Rough figures, taken from calculations and perturbed at random

polar orthorhombic HfO2, Sr on the Hf sublattice adjacent to substitutional Mg on the Hf site by approximate HSE06 → binding energy associated with Mg_Hf(-2) + Sr_Hf(-2) → Mg_Hf–Sr_Hf(-4) -0.58 eV